Surrogate-model predictions

Q: What does surrogate r2SCAN+rVV10 give for orthorhombic ScGe(001) on fcc Ni(110)?
A: The work of separation (WoS) is 3.3 J m-2.

Q: What does surrogate r2SCAN+rVV10 give for C2/c Pd5B2(201) on Pm-3m AuZn(100)?
A: The work of separation (WoS) is 3.2 J m-2.

Q: What does surrogate r2SCAN+rVV10 give for pyrochlore Ca2Ta2O7(100) on cubic BaSe(100)?
A: The work of separation (WoS) is 0.7 J m-2.

Task: estimate the surrogate r2SCAN+rVV10 result for cubic CaO(100) on half-Heusler LiZnN(110).
Answer: work of separation (WoS) 1.4 J m-2

Task: estimate the surrogate r2SCAN+rVV10 result for P42/mnm MoO2(101) on Pnnm PtGe2(010).
Answer: work of separation (WoS) 1.6 J m-2

Task: estimate the surrogate r2SCAN+rVV10 result for P42/mnm MgF2(100) on C2/m Ga4GeO8(001).
Answer: work of separation (WoS) 1.1 J m-2

Q: What does surrogate r2SCAN+rVV10 give for pyrochlore Bi2Ru2O7(111) on hexagonal CuS(0001)?
A: The work of separation (WoS) is 1.4 J m-2.

Task: estimate the surrogate r2SCAN+rVV10 result for P-3m1 CaMg2Sb2(0001) on I4/mmm Th2N2Te(101).
Answer: work of separation (WoS) 0.9 J m-2

Task: estimate the surrogate r2SCAN+rVV10 result for cubic TiW(111) [bcc (111)] on tetragonal NbP(101).
Answer: work of separation (WoS) 4.6 J m-2

Task: estimate the surrogate r2SCAN+rVV10 result for Im-3m Na(100) on F-43m NiMnSb(100).
Answer: work of separation (WoS) 1.5 J m-2

Task: estimate the surrogate r2SCAN+rVV10 result for tetragonal NbTe4(100) on half-Heusler YPtSb(110) (remark: this method failed a lab check: work of separation).
Answer: work of separation (WoS) 1 J m-2

Task: estimate the surrogate r2SCAN+rVV10 result for Ba(110) on FeB-type ZrSi(111) (remark: this method has passed no lab check, and failed one on pairs that react).
Answer: interfacial cleavage energy 1.5 J m-2

Task: estimate the surrogate r2SCAN+rVV10 result for rhombohedral AlF3(0001) on rhombohedral KNdTe2(0001).
Answer: work of separation (WoS) 0.6 J m-2

Q: What does surrogate r2SCAN+rVV10 give for cubic MgAu(110) on tetragonal Mo2B(001)?
A: The work of separation (WoS) is 3 J m-2.

Q: What does surrogate r2SCAN+rVV10 give for orthorhombic AuSn4(001) on tetragonal TiAl(101)?
A: The work of separation (WoS) is 2.1 J m-2.

Task: estimate the surrogate r2SCAN+rVV10 result for Im-3m Mo(110) on R-3m AgScO2(0001) (remark: this method failed a lab check: work of separation).
Answer: work of separation (WoS) 2.2 J m-2